Machine-learning estimates for known or invented materials

compound & space group & theory & reflectance in the transparent region below the gap \\
\hline
NaZn(SO4)F & C2/c & ML-DFT-HSE06 & 0.048 \\